Estimated by a model fitted to DFT

estimated r2SCAN+rVV10 predicts that V3Sb (110) (Pm-3n) on top of Nb2Se3 (10-1) (P21/m) has a work of separation of 3 J/m².

estimated r2SCAN+rVV10 predicts that P63/mmc ZrNi3(0001) on F-43m AlP(111)B (remark: this method failed a lab check: work of separation) has a work of separation of 2.6 J/m².

estimated r2SCAN+rVV10 gives platinum (100) (Fm-3m) on top of gold(I) iodide (001) (P42/ncm) (remark: this method failed a lab check: work of separation) a work of separation of 0.9 J/m².

estimated r2SCAN+rVV10 gives nickel monosilicide (011) (Pnma) on top of silver aluminum sulfide (101) (I-42d) (remark: this method failed a lab check: work of separation) a work of separation of 1.5 J/m².

estimated r2SCAN+rVV10 predicts that Ti2AlN (0001) (P63/mmc) on top of NbRh3 (100) (Pm-3m) has a work of separation of 5.7 J/m².

estimated r2SCAN+rVV10 gives the osmium (0001)–potassium bromide (110) interface (remark: this method failed a lab check: a work of adhesion's change between two substrates) a work of separation of 0.5 J/m².

estimated r2SCAN+rVV10 predicts that tungsten monoboride (112) (I41/amd) on top of MgSe2 (100) (Pa-3) (remark: this method failed a lab check: work of separation) has a work of separation of 1.5 J/m².

estimated r2SCAN+rVV10 predicts that platinum manganese (110) (P4/mmm) on top of Ge4As2Te7 (0001) (R-3m) (remark: this method failed a lab check: work of separation) has a work of separation of 1.4 J/m².